Machine-learning estimates, not calculations

- P63/mmc Pt2Si3(10-10) on I4/mcm Ba3TiS5(001): surrogate r2SCAN+rVV10 (remark: this method failed a lab check: work of separation) work of separation (WoS) 1.1 J m-2
- film of Na(100) [Im-3m] on TiO2(100) [P42/mnm]: surrogate r2SCAN+rVV10 (remark: this method failed a lab check: work of separation) work of separation (WoS) 1.1 J m-2
- film of Sc2S3(001) [Fddd] on ScNbO4(110) [P2/c]: surrogate r2SCAN+rVV10 work of separation (WoS) 0.8 J m-2
- P4/mmm TiAlN2(001) [rock salt (100)] on Pna21 BiInO3(110): surrogate r2SCAN+rVV10 (remark: this method failed a lab check: work of separation) work of separation (WoS) 1.7 J m-2
- film of NiB(110) [Cmcm] on CoGa3(001) [P42/mnm]: surrogate r2SCAN+rVV10 work of separation (WoS) 3 J m-2
- Ca(001)/ε-TaN-type TaN(11−20) interface: surrogate r2SCAN+rVV10 (remark: this method has passed no lab check, and failed one on pairs that react) interfacial cleavage energy 2.2 J m-2
- Pm-3m NbIr3(100) on P63/mmc LaSeF(10-10): surrogate r2SCAN+rVV10 (remark: this method failed a lab check: work of separation) work of separation (WoS) 0.9 J m-2
- P63/mcm Nb5N6(0001) on Fddd TiGe2(010): surrogate r2SCAN+rVV10 work of separation (WoS) 2.4 J m-2
- P6/mmm AlB2(10-11) on Pm-3m BaZrO3(100): surrogate r2SCAN+rVV10 (remark: this method failed a lab check: work of separation) work of separation (WoS) 1.3 J m-2
- film of CoAl(110) [Pm-3m] on BaGeF6(11-20) [R-3m]: surrogate r2SCAN+rVV10 (remark: this method failed a lab check: work of separation) work of separation (WoS) 0.5 J m-2
- film of Nb3B4(001) [Immm] on Ca2SnO4(101) [Pbam]: surrogate r2SCAN+rVV10 (remark: this method failed a lab check: work of separation) work of separation (WoS) 1.8 J m-2
- film of Ba2ZrO4(001) [I4/mmm] on MoO3(100) [Pnma]: surrogate r2SCAN+rVV10 work of separation (WoS) 0.5 J m-2
- film of Ta2Si(112) [I4/mcm] on CuAl2(110) [I4/mcm]: surrogate r2SCAN+rVV10 work of separation (WoS) 4.3 J m-2
- P63/mmc Ti(0001) on P63/mmc NiSb(0001): surrogate r2SCAN+rVV10 work of separation (WoS) 4.4 J m-2
- P63/mmc Zr3Al3C5(0001) on I41/amd Sn(100): surrogate r2SCAN+rVV10 work of separation (WoS) 2.1 J m-2
- film of NbGa3(001) [I4/mmm] on InAs(100) [F-43m]: surrogate r2SCAN+rVV10 (remark: this method failed a lab check: work of separation) work of separation (WoS) 2.1 J m-2
- film of Sc2C(0001) [P-3m1] on Ga2O3(0001) [R-3c]: surrogate r2SCAN+rVV10 (remark: this method failed a lab check: work of separation) work of separation (WoS) 2.8 J m-2
- film of Ni3Se2(01-12) [R32] on HfB12(110) [Fm-3m]: surrogate r2SCAN+rVV10 work of separation (WoS) 2.4 J m-2
- film of LaZn(100) [Pm-3m] on ScGe2(021) [Cmcm]: surrogate r2SCAN+rVV10 work of separation (WoS) 2.6 J m-2
- film of Ta3Al2C(110) [P4132] on PtSb(10-10) [P63/mmc]: surrogate r2SCAN+rVV10 work of separation (WoS) 2.8 J m-2
- P63/mmc ScTe(10-13) on P63/mmc MnTe(0001): surrogate r2SCAN+rVV10 (remark: this method failed a lab check: work of separation) work of separation (WoS) 1.1 J m-2
- Fm-3m Pd(100) on Fm-3m LuN(100): surrogate r2SCAN+rVV10 (remark: this method failed a lab check: work of separation) work of separation (WoS) 2.5 J m-2
- film of LaBi(100) [Fm-3m] on Pr2O2S(0001) [P-3m1]: surrogate r2SCAN+rVV10 (remark: this method failed a lab check: work of separation) work of separation (WoS) 0.8 J m-2
- film of Bi2SiO5(100) [Cmc21] on AlP(100) [F-43m]: surrogate r2SCAN+rVV10 work of separation (WoS) 2.9 J m-2
- film of Na(100) [Im-3m] on Ta2Si(101) [I4/mcm]: surrogate r2SCAN+rVV10 work of separation (WoS) 1.2 J m-2
- film of BaF2(110) [Fm-3m] on CdSnAs2(110) [I-42d]: surrogate r2SCAN+rVV10 work of separation (WoS) 0.6 J m-2
- film of Si2N2O(110) [Cmc21] on NaI(100) [Fm-3m]: surrogate r2SCAN+rVV10 work of separation (WoS) 0.6 J m-2
- film of Ba3As14(011) [P21/c] on CaO(100) [Fm-3m]: surrogate r2SCAN+rVV10 work of separation (WoS) 0.2 J m-2
- P63/mmc Cr2AlC(0001) on Pnma Ir2Si(100): surrogate r2SCAN+rVV10 work of separation (WoS) 5.1 J m-2
- Fd-3m Bi2Ru2O7(111) on R-3m Sb(0001): surrogate r2SCAN+rVV10 work of separation (WoS) 0.8 J m-2
- film of ZnSiAs2(110) [I-42d] on NaInSe2(10-14) [R-3m]: surrogate r2SCAN+rVV10 work of separation (WoS) 0.5 J m-2
- Pm-3m MgAu(100) on Cmc21 Rb2Se3(110): surrogate r2SCAN+rVV10 (remark: this method failed a lab check: work of separation) work of separation (WoS) 1.4 J m-2